# Estimates from a network trained on simulations for materials that may not exist (not simulated directly)

Calculations on monolayer MoTe2 on Zr(10-10) with ML-r2SCAN+rVV10 yield an unrelaxed separation energy per unit area of 1.80 J m-2.